Machine-learning estimates, not calculations

- 1T-PdTe$_{2}$(0001) on a cubic Rb$_{2}$TeCl$_{6}$(111) substrate: surrogate r2SCAN+rVV10 (remark: this method failed a lab check: work of separation) work of separation W$_{sep}$ 0.23 J m⁻²
- cubic Ti$_{2}$C(111) on an InSe(0001) (P$\bar{6}$m2) substrate: surrogate r2SCAN+rVV10 (remark: this method failed a lab check: work of separation) work of separation W$_{sep}$ 2.68 J m⁻²